Machine-learning estimates, not calculations

Pnma Cr3C2 (001) on I4/mcm Zr2Si (101) by surrogate r2SCAN+rVV10 → work of separation (WoS) 4.15 J/m²
I4/m CsAgO(110) on P-3m1 HfS2(0001) by surrogate r2SCAN+rVV10 → work of separation (WoS) 0.37 J/m²
P6_3/mmc Nb2AlC (0001) on Cmc2_1 MoP2 (010) by surrogate r2SCAN+rVV10 → work of separation (WoS) 3.55 J/m²
R-3m B13C2 (01-12) on Pm-3m LaZn (110) by surrogate r2SCAN+rVV10 → work of separation (WoS) 3.5 J/m²
Al(001) on TiO2(101) (anatase structure) by surrogate r2SCAN+rVV10 (remark: this method failed a lab check: a work of adhesion's change between two substrates) → interfacial cleavage energy 1.01 J/m²
Fd-3m Bi2Ru2O7(111) on Cmc21 Ag2GeS3(100) by surrogate r2SCAN+rVV10 (remark: this method failed a lab check: work of separation) → work of separation (WoS) 0.69 J/m²
Pnma CuSbS2(001) on Pmn21 AgCu2PS4(010) by surrogate r2SCAN+rVV10 → work of separation (WoS) 0.69 J/m²
Pnma TiSi (110) on Pnma ZrGe (001) by surrogate r2SCAN+rVV10 → work of separation (WoS) 2.57 J/m²
Pm-3m Ca3BiN (110) on F-43m BAs (110) by surrogate r2SCAN+rVV10 → work of separation (WoS) 0.98 J/m²
I-4 Ti3Ge (110) on P4/nmm LiOH (001) by surrogate r2SCAN+rVV10 (remark: this method failed a lab check: work of separation) → work of separation (WoS) 0.92 J/m²
Immm Ti3B4 (001) on Pnma Ni2Si (101) by surrogate r2SCAN+rVV10 → work of separation (WoS) 4.05 J/m²
P6/mmm VB2 (10-12) on Im-3m Ir3Ge7 (110) by surrogate r2SCAN+rVV10 → work of separation (WoS) 3.35 J/m²
Fd-3m HfMo2 (100) on Pm-3m NbIr3 (100) by surrogate r2SCAN+rVV10 → work of separation (WoS) 6.01 J/m²
Im-3m Li(110) on P63/mmc RhTe(10-11) by surrogate r2SCAN+rVV10 → work of separation (WoS) 1.92 J/m²
Fm-3m Ca (100) on Pm-3m TiRu (110) by surrogate r2SCAN+rVV10 → work of separation (WoS) 2.16 J/m²
P6_3/mmc Ti3Al (0001) on Fm-3m Ir (110) by surrogate r2SCAN+rVV10 → work of separation (WoS) 6.19 J/m²